Machine-learning estimates, not calculations

formula  space group  system  theory  remark  result
ordered zinc-blende In₀.₅Ga₀.₅As  -  molybdenum hopping between interstitial positions, +4 charge state  ML-estimated hybrid DFT (HSE06)  -  migration barrier 1.38 eV
InGaZnO₄  P2/m  vacancy–silver defect pair (V_O–Ag_Zn), an ordered alloy  surrogate hybrid DFT (HSE06)  -  pair binding energy (Ag_Zn (q = -1) + V_O (q = 0) → (Ag_Zn-V_O) (q = -1), isolated defects minus complex) 0.82 eV
4H-SiC  P6₃mc  nitrogen–sulfur defect pair (Nᵢ–S_Si)  surrogate hybrid DFT (HSE06)  shallow levels aren't counted  acceptor level (0/1−) below E_c 0.43 eV
2H-WSe₂  -  gallium–boron defect pair (Ga_W–B_W)  ML-predicted hybrid DFT (HSE06)  -  pair binding energy (neutral defects, isolated defects minus complex) 0.73 eV
monoclinic Ga₂O₃  -  yttrium–tantalum defect pair (Y_Ga–Ta_Ga)  ML-hybrid DFT (HSE06)  -  pair binding energy (Ta_Ga (q = 0) + Y_Ga (q = 0) → (Ta_Ga-Y_Ga) (q = 0), isolated defects minus complex) 0.15 eV
ZrSiO4  I41/amd  Cl migration by the vacancy mechanism, zircon-type, on O's site, paired with a vacancy of O, charge +1  ML-DFT (r2SCAN)  -  migration barrier 4.14 eV
cubic Y₂O₃  Ia3̄  molybdenum–boron defect pair (Mo_Y–B_Y)  ML-hybrid DFT (HSE06)  -  pair binding energy (B_Y (q = 0) + Mo_Y (q = -1) → (B_Y-Mo_Y) (q = -1), isolated defects minus complex) 0.97 eV
GaN  -  yttrium–tin defect pair (Y_Ga–Sn_Ga)  ML-estimated hybrid DFT (HSE06)  -  pair binding energy (Sn_Ga (q = +1) + Y_Ga (q = 0) → (Sn_Ga-Y_Ga) (q = +1), isolated defects minus complex) -0.03 eV
baddeleyite-type HfO₂  -  nickel–magnesium defect pair (Niᵢ–Mg_Hf)  surrogate hybrid DFT (HSE06)  shallow levels aren't counted  acceptor level (0/1−) above E_v 2.85 eV
ordered Hf₀.₅Zr₀.₅O₂  Pc  sulfur–magnesium defect pair (S_O–Mg_Zr), an ordered alloy  surrogate hybrid DFT (HSE06)  shallow levels aren't counted  transition level (2+/0) above E_v 2.21 eV
α-Al2O3  R-3c  B on Al's site next to interstitial Li  ML-estimated hybrid DFT (HSE06)  shallow levels aren't counted  transition level (1−/3−) above E_v 8.05 eV
zinc-blende Si₀.₅Ge₀.₅  -  palladium–boron defect pair (Pd_Ge–B_Si), an ordered alloy  estimated hybrid DFT (HSE06)  shallow levels aren't counted  acceptor level (0/1−) above E_v 0.45 eV
α-quartz GeO2  P3121  N on O's site next to interstitial Be  ML-hybrid DFT (HSE06)  -  pair binding energy (N_O (q = 0) + Beᵢ (q = +2) → (N_O-Beᵢ) (q = +2), isolated defects minus complex) 0.31 eV
Si  -  zirconium hopping between interstitial positions, +2 charge state  estimated DFT (r2SCAN)  -  migration barrier 1.83 eV
monoclinic ZrO₂  -  oxygen–sodium defect pair (Oᵢ–Na_Zr)  ML-predicted hybrid DFT (HSE06)  -  pair binding energy (neutral defects, isolated defects minus complex) 2.38 eV
anatase TiO₂  I4₁/amd  beryllium–beryllium defect pair (Be_Ti–Be_Ti)  ML-hybrid DFT (HSE06)  -  pair binding energy (Be_Ti (q = 0) + Be_Ti (q = 0) → (Be_Ti-Be_Ti) (q = 0), isolated defects minus complex) 1.3 eV
α-quartz SiO₂  -  gallium hopping between interstitial positions, +1 charge state  ML-estimated DFT (r2SCAN)  -  migration barrier 0.41 eV
bixbyite In₂O₃  Ia3̄  lithium–hafnium defect pair (Li_In–Hf_In)  ML-hybrid DFT (HSE06)  shallow levels aren't counted  double donor level (2+/1+) above E_v 0.29 eV
β-Si₃N₄  P6₃/m  vacancy–lanthanum defect pair (V_Si–La_Si)  ML-estimated hybrid DFT (HSE06)  -  pair binding energy (La_Si (q = 0) + V_Si (q = 0) → (La_Si-V_Si) (q = 0), isolated defects minus complex) 3.19 eV
cubic diamond (C)  -  magnesium–gold defect pair (Mg_C–Au_C)  ML-estimated hybrid DFT (HSE06)  -  pair binding energy (Au_C (q = -1) + Mg_C (q = -2) → (Au_C-Mg_C) (q = -3), isolated defects minus complex) 2.33 eV
InP  -  manganese hopping between interstitial positions, neutral  surrogate DFT (r2SCAN)  -  migration barrier 0.58 eV
CdTe  F-43m  Cr migration by the interstitial mechanism, zinc-blende, charge +2  surrogate DFT (r2SCAN)  -  migration barrier 0.63 eV
sphalerite (ZnS)  -  lithium–gallium defect pair (Li_Zn–Ga_S)  estimated hybrid DFT (HSE06)  shallow levels aren't counted  double acceptor level (1−/2−) above E_v 2.54 eV
rock-salt ZrN  -  V_Zr-mediated Ga_Zr diffusion  ML-predicted DFT (r2SCAN)  -  migration barrier 3.66 eV